Estimated by a model fitted to DFT

Cu3Au(111) on YF3(010) (β-YF3 structure)
functional: ML-predicted r2SCAN+rVV10
remark: this method failed a lab check: a work of adhesion's change between two substrates
W_sep: 0.4 J/m^2

tetragonal PbTiO3 (100) on top of cubic SrCl2 (110)
functional: ML-predicted r2SCAN+rVV10
W_sep: 0.9 J/m^2

R-3m B13C2(0001) on Fd-3m LaRu2(111)
functional: ML-predicted r2SCAN+rVV10
W_sep: 4.8 J/m^2

cubic HoMg (100) on top of tetragonal MoSi2 (110)
functional: ML-predicted r2SCAN+rVV10
W_sep: 3.1 J/m^2

W (100) (Im-3m) on top of tetragonal Ir3Si (001)
functional: ML-predicted r2SCAN+rVV10
W_sep: 6.2 J/m^2

TiSi2 (001) (Fddd) on top of cubic Fe3O4 (100)
functional: ML-predicted r2SCAN+rVV10
W_sep: 2.3 J/m^2

I4/mmm Pt2Si(101) on P63/mcm Hf5Ge3(0001)
functional: ML-predicted r2SCAN+rVV10
W_sep: 3.7 J/m^2

cubic Ni3Ge (111) on top of rhombohedral Ni3Se2 (01-12)
functional: ML-predicted r2SCAN+rVV10
W_sep: 1.6 J/m^2

Fm-3m Ni(110) on Pnma ZrPtGe(100)
functional: ML-predicted r2SCAN+rVV10
W_sep: 4.8 J/m^2

orthorhombic NiSi (011) on top of orthorhombic MoP2 (010)
functional: ML-predicted r2SCAN+rVV10
W_sep: 2.8 J/m^2

orthorhombic NiB (111) on top of tetragonal ThOSe (001)
functional: ML-predicted r2SCAN+rVV10
remark: this method failed a lab check: work of separation
W_sep: 0.5 J/m^2

cubic Al (111) on top of tetragonal MnO2 (110)
functional: ML-predicted r2SCAN+rVV10
remark: this method failed a lab check: work of separation
W_sep: 2.5 J/m^2